Estimates from a network trained on simulations for real and hypothetical materials (not calculations).

ML-HSE06 hybrid DFT run on praseodymium oxide bromide (PrOBr) in #129, Se-on-Br substitution (remark: further charges may be stable; 4f levels left out) finished: (+1/0) thermodynamic transition level above the valence band edge = 1.3 eV
ML-HSE06 hybrid DFT run on NaPt2S3 in R-3m finished: ε_∞ = 7.7
ML-r2SCAN meta-GGA run on LiMg3Rh2 in #164 finished: enthalpy of formation = -0.4 eV/atom
ML-r2SCAN meta-GGA run on ZrW2 on AlGaN2(000-1) finished: γ_int = -0.5 J m⁻²